Q: What does ML-r2SCAN on a learned potential's paths give for Si vacancy diffusion in Sc1 Si1 (No. 63) (path: the easiest)?
A: The migration energy is 0.72 eV.

Q: What does ML-r2SCAN+rVV10 on a learned potential's paths give for Tl migration by the vacancy mechanism in K3TlP2 (Ibam) (path: the easiest)?
A: The migration energy is 1.09 eV.

Task: estimate the ML-r2SCAN+rVV10 on a learned potential's paths result for P_i migration in Ag1 P1 S4 Zn1 (No. 33) (ion charge: 2, path: the easiest).
Answer: migration energy 0.78 eV

Task: estimate the ML-r2SCAN on a learned potential's paths result for Sr migration by the interstitial mechanism in Sr2Ta2TeO10 (Pbca) (charge: 2, path: the easiest).
Answer: migration energy 1.45 eV

Task: estimate the ML-r2SCAN on a learned potential's paths result for N_i migration in N3 Nb2 (No. 62) (path: the easiest).
Answer: migration energy 1.06 eV

Q: What does ML-r2SCAN+U on a learned potential's paths give for Y migration by the interstitial mechanism in Y4Pb3O8 (I4/mmm) (charge: 3, path: the easiest)?
A: The migration energy is 2.39 eV.

Q: What does ML-r2SCAN on a learned potential's paths give for F vacancy diffusion in fluorapatite (Ca5(PO4)3F) (ion charge: -1, path: the easiest)?
A: The migration energy is 0.49 eV.

Q: What does ML-r2SCAN on a learned potential's paths give for Al migration by the vacancy mechanism in Al4Fe9Si3C5 (Pbam) (path: the easiest)?
A: The migration energy is 1.23 eV.

Task: estimate the ML-HSE06 on a learned potential's paths result for As_i migration in As1 B1 Ge2 (No. 122) (path: the easiest).
Answer: migration energy 0.63 eV

Task: estimate the ML-r2SCAN on a learned potential's paths result for Sc_i migration in Al1 O5 Sc1 Ti1 (No. 55) (ion charge: 2, path: the easiest).
Answer: migration energy 1.42 eV

Task: estimate the ML-r2SCAN on a learned potential's paths result for Gd vacancy diffusion in fergusonite GdNbO4 (ion charge: 3, path: the easiest).
Answer: migration energy 3.16 eV

Q: What does ML-HSE06 on a learned potential's paths give for Cu vacancy diffusion in Co4 Cu1 Fe1 Se8 (No. 216) (ion charge: 1, path: the easiest)?
A: The migration energy is 1.26 eV.

Task: estimate the ML-r2SCAN+rVV10 on a learned potential's paths result for Te vacancy diffusion in Ni1 Pt5 Te12 (No. 12) (path: the easiest).
Answer: migration energy 1.72 eV

Task: estimate the ML-r2SCAN on a learned potential's paths result for Mg vacancy diffusion in Co2 Mg3 (No. 213) (path: the easiest).
Answer: migration energy 0.28 eV

Q: What does ML-HSE06 on a learned potential's paths give for O vacancy diffusion in Ba1 O5 Zn4 (No. 36) (ion charge: -2, path: the easiest)?
A: The migration energy is 0.90 eV.

Q: What does ML-HSE06 on a learned potential's paths give for Sr vacancy diffusion in O4 Sn1 Sr2 (No. 139) (ion charge: 2, path: the easiest)?
A: The migration energy is 1.27 eV.

Q: What does ML-r2SCAN on a learned potential's paths give for Ni vacancy diffusion in C1 Cr1 Ni1 (No. 25) (path: the easiest)?
A: The migration energy is 1.32 eV.

Q: What does ML-HSE06 on a learned potential's paths give for O migration by the vacancy mechanism in Al3BO6 (Pnma) (charge: -2, path: the easiest)?
A: The migration energy is 1.41 eV.

Q: What does ML-r2SCAN on a learned potential's paths give for Ir vacancy diffusion in Hf1 Ir3 (No. 139) (path: the easiest)?
A: The migration energy is 2.52 eV.

Task: estimate the ML-r2SCAN+rVV10 on a learned potential's paths result for Ge migration by the interstitial mechanism in LiAlGe2P4 (I-4) (charge: 3, path: the easiest).
Answer: migration energy 0.73 eV

Task: estimate the ML-r2SCAN on a learned potential's paths result for Ge migration by the vacancy mechanism in PrRhGe3 (I4mm) (path: the easiest).
Answer: migration energy 0.70 eV

Q: What does ML-r2SCAN+U on a learned potential's paths give for O migration by the vacancy mechanism in La2Ti5O13 (C2) (charge: -2, path: the easiest)?
A: The migration energy is 0.63 eV.

Q: What does ML-r2SCAN on a learned potential's paths give for Pd vacancy diffusion in Li2 Pd3 Sn1 (No. 65) (path: the easiest)?
A: The migration energy is 0.93 eV.

Q: What does ML-r2SCAN on a learned potential's paths give for Sc migration by the interstitial mechanism in SmAgSc (P-62m) (path: the easiest)?
A: The migration energy is 0.42 eV.